Estimates from a network trained on simulations (not simulated directly)

an ML model of the study of a defect (r2SCAN, against HSE06's band edges) run on ordered In0.5Al0.5N (Pmc2_1), rhodium in an interstitial position (remark: further charges may be stable) finished: defect's formation energy in mid-gap, under the growth that favours it = 5.3 eV
an ML model of the study of a defect (r2SCAN, against HSE06's band edges) run on Zn3WN4 (Pmn2_1), vanadium-on-tungsten substitution (remark: further charges may be stable) finished: defect's formation energy in mid-gap, under the growth that favours it = 1.2 eV
ML-r2SCAN+rVV10 with HSE06 band edges run on ZnIn2TeSe3 (P1), aluminum-on-zinc substitution, under the most favorable growth conditions for the defect (remark: further charges may be stable) finished: formation energy with Fermi level in mid gap = 0.0 eV
ML-r2SCAN with HSE06 band edges run on C13H19NO (Cc), iridium-on-hydrogen substitution, under the most favorable growth conditions for the defect (remark: further charges may be stable) finished: formation energy with Fermi level in mid gap = 4.0 eV
ML-r2SCAN with HSE06 band edges run on Ra2Cu2O5 (Pna21), Ra vacancy, in the growth that favours it most (remark: further charges may be stable) finished: formation energy with Fermi level in mid gap = 3.2 eV
ML-r2SCAN+rVV10 with HSE06 band edges run on ordered In0.5Al0.5Sb (P-4m2), native aluminum interstitial, under the most favorable growth conditions for the defect (remark: further charges may be stable) finished: formation energy with Fermi level in mid gap = 2.4 eV
an ML model of the study of a defect (r2SCAN+rVV10, against HSE06's band edges) run on carborundum (SiC) (P6_3mc), zirconium-on-carbon substitution (remark: further charges may be stable) finished: defect's formation energy in mid-gap, under the growth that favours it = 6.8 eV
ML-r2SCAN+rVV10 with HSE06 band edges run on SrTe (Fm-3m), La on Sr's site, in the growth that favours it most (remark: further charges may be stable) finished: formation energy with Fermi level in mid gap = -0.6 eV
an ML model of the study of a defect (r2SCAN+rVV10, against HSE06's band edges) run on MgHg2CdSe4 (I-42m), interstitial H (remark: further charges may be stable) finished: defect's formation energy in mid-gap, under the growth that favours it = 0.9 eV
ML-r2SCAN with HSE06 band edges run on cadmium silicon diarsenide (CdSiAs2) (I-42d), oxygen-on-arsenic substitution, under the most favorable growth conditions for the defect (remark: further charges may be stable) finished: formation energy with Fermi level in mid gap = 2.3 eV
ML-r2SCAN with HSE06 band edges run on gallium mononitride (GaN) (P6_3mc), carbon-on-nitrogen substitution, under the most favorable growth conditions for the defect (remark: further charges may be stable) finished: formation energy with Fermi level in mid gap = 1.9 eV
ML-r2SCAN+rVV10 with HSE06 band edges run on ordered GaSb0.25As0.75 (P-43m), magnesium-on-gallium substitution, under the most favorable growth conditions for the defect (remark: further charges may be stable) finished: formation energy with Fermi level in mid gap = 0.6 eV